crystal, symmetry, functional, G [GPa]
intermetallic CaPd6Au, P6_3/mmc, ML-DFT (r2SCAN), 38.9